Estimates from a network trained on simulations for known or invented materials (not simulated directly)

SnGeTe₂ (Pm, #6), (101̄) slab by ML-r²SCAN+rVV10 → γ_surf 0.4 J/m²
NaTl₂PuI₆ (R3, #146) by ML-r²SCAN+U and HSE06 → static dielectric constant 10